A fitted model's guesses for real and hypothetical materials.

melt-quenched amorphous Ga0.65Mg0.35O0.719N0.404 by ML-r²SCAN (remark: a learned potential made the glass) -> estimated band gap E_g including band-tail states 2.34 eV
melt-quenched amorphous 66SiO2-34SrO (mol%) by ML-HSE (remark: a learned potential made the glass) -> estimated band gap E_g including band-tail states 5.39 eV
amorphous Sb53Mg34Ta13 oxide by ML-HSE (remark: a learned potential made the glass) -> estimated band gap E_g including band-tail states 4.04 eV
amorphous Mg47As34Sr19 oxynitride with 20% N by ML-HSE (remark: a learned potential made the glass) -> estimated band gap E_g including band-tail states 3.79 eV
amorphous Si60Mg37Y3 oxide by ML-r²SCAN (remark: a learned potential made the glass) -> estimated band gap E_g including band-tail states 4.39 eV
melt-quenched amorphous 36.1La2O3-49SiO2-15TiO2 (mol%) by ML-HSE (remark: a learned potential made the glass) -> estimated band gap E_g including band-tail states 5.06 eV
amorphous As66Al34 oxide by ML-r²SCAN (remark: a learned potential made the glass) -> estimated band gap E_g including band-tail states 3.52 eV
amorphous Sb95La5 oxynitride with 23% N by ML-r²SCAN (remark: a learned potential made the glass) -> estimated band gap E_g including band-tail states 2.10 eV
melt-quenched amorphous Ge23Te65Se12 by ML-HSE (remark: a learned potential made the glass) -> estimated E_g (without band tails) 1.37 eV
melt-quenched amorphous 44.3Al2O3-47.3SiO2-8.4Y2O3 (mol%) by ML-HSE (remark: a learned potential made the glass) -> estimated band gap E_g including band-tail states 5.56 eV
melt-quenched amorphous Ga20Ge20Te40Se20 by ML-r2SCAN+D3 (remark: a learned potential made the glass) -> estimated E_g (without band tails) 1.23 eV
melt-quenched amorphous Y0.45Si0.4Sr0.15O1.083N0.361 by ML-r²SCAN (remark: a learned potential made the glass) -> estimated band gap E_g including band-tail states 3.34 eV
melt-quenched amorphous Ge45Sb18S37 by ML-r2SCAN+D3 (remark: a learned potential made the glass) -> estimated E_g (without band tails) 1.25 eV
melt-quenched amorphous Ga18Ge23Te45Se14 by ML-HSE (remark: a learned potential made the glass) -> estimated E_g (without band tails) 1.53 eV
amorphous Si19Sb8Se55Te18 by ML-r2SCAN+D3 (remark: a learned potential made the glass) -> estimated E_g (without band tails) 1.62 eV
amorphous Sb46Ta36La18 oxide by ML-r²SCAN (remark: a learned potential made the glass) -> estimated band gap E_g including band-tail states 3.28 eV
melt-quenched amorphous 94.2SiO2·4.2Ta2O5·1.6Y2O3 by ML-HSE (remark: a learned potential made the glass) -> estimated band gap E_g including band-tail states 5.79 eV
amorphous Ge24S76 by ML-r2SCAN+D3 (remark: a learned potential made the glass) -> estimated E_g (without band tails) 2.45 eV
melt-quenched amorphous Ga12Sb24S64 by ML-r2SCAN+D3 (remark: a learned potential made the glass) -> estimated E_g (without band tails) 1.70 eV
melt-quenched amorphous La0.48Si0.47Ti0.05O1.631N0.086 by ML-r²SCAN (remark: a learned potential made the glass) -> estimated band gap E_g including band-tail states 3.57 eV
melt-quenched amorphous 52.9Al2O3-28.1SiO2-12.4Sc2O3-6.6SrO (mol%) by ML-r²SCAN (remark: a learned potential made the glass) -> estimated band gap E_g including band-tail states 4.31 eV
melt-quenched amorphous As41Sb11Te48 by ML-HSE (remark: a learned potential made the glass) -> estimated E_g (without band tails) 1.31 eV
amorphous Si45La34Ta21 oxynitride with 32% N by ML-HSE (remark: a learned potential made the glass) -> estimated band gap E_g including band-tail states 3.90 eV
melt-quenched amorphous 40.8Y2O3-59.2SiO2 (mol%) by ML-r²SCAN (remark: a learned potential made the glass) -> estimated band gap E_g including band-tail states 4.56 eV